Machine-learning estimates, not calculations

ML-r²SCAN+rVV10 predicts that P4/mmm TiAlN2(001) [rock salt (100)] on Fm-3m Ar(110) (remark: this method failed a lab check: work of separation) has an ideal work of separation of 0.24 J m⁻².